Formula; Symmetry; Functional; Ionic contribution to the dielectric constant
Bi2ILaS4; P4/mmm; ML-r²SCAN and HSE06; 37.1
KRbCrF5; P4/nbm; ML-r²SCAN+U and HSE06; 3.83
GdNaO8W2; C2/c; ML-r²SCAN and HSE06; 8.9
CaO5TeZn; C2/c; ML-r2SCAN; 8.6
BaBe2MgO8Si2; P-3m1; ML-r2SCAN; 6.7
BiCl2O3RbZn2; R32; ML-r2SCAN; 4.8
CoLuO3; Pnma; ML-r2SCAN; 8.6
AlCeRa2Se5; Cmc2_1; ML-r²SCAN and r²SCAN+rVV10; 6.8